1. Sn₄As₃N [P4/mmm]: ML-r2SCAN sunlight absorbed by an opaque piece 30.7 %
2. VAu₂Si₃ [P4/mmm]: ML-r2SCAN density 9.6 g/cm³
3. C₄HBr₂NO₂ [P2₁/c]: ML-r2SCAN+rVV10 density 2.89 g/cm³
4. LiNF₆ [R3̄]: ML-r2SCAN shifted to the HSE06 gap refractive index at 589 nm (across c) 1.53
5. P4mm BaTiO3(100) on P3121 GaPO4(10-12): ML-r2SCAN+rVV10 interface dipole -1.81 eV
6. LaZrFe₁₀ [Pmmm]: ML-r2SCAN permittivity at 633 nm (ε2) 22.7
7. La5Co12Al54 [P6/mmm]: ML-r2SCAN resistivity times mean free path along worst axis 56 ×10⁻¹⁶ Ω m²
8. Al8SbAs7 [F-43m], Co on Al's site: ML-r2SCAN, against HSE06's band edges defect's deepest level, from the nearer band edge 0.57 eV
9. Y₄SnSe₂ [Cmcm]: ML-r2SCAN+rVV10 mean interband ε2 from 800 to 2500 nm 22.4
10. NaGa₄F₅ [I4/m]: ML-HSE06 predicted band gap with spin-orbit coupling 1.65 eV
11. Ba₂Ir₂Sn [C2/c]: ML-r2SCAN hydrostatic bulk modulus 68 GPa
12. Sr₅La₂Sb₃Pd₇ [P6̄m2]: ML-r2SCAN+rVV10 hydrostatic bulk modulus 60 GPa
13. ZnGa₂SiN₄ [I4̄2m], 300 K: ML-r2SCAN frequency below which heat is carried (50%) 87.6 cm-1
14. C₉H₁₀N₂O₅ [P1̄]: ML-r2SCAN predicted least direct gap with spin-orbit coupling 2.83 eV
15. Ba₃Al₂TeO₉ [P2₁/c]: ML-HSE06 reflectance below the gap 0.086
16. La₁₆Ta₃Al₂Ge₁₁ [Cmmm]: ML-r2SCAN cohesive energy 5.03 eV/atom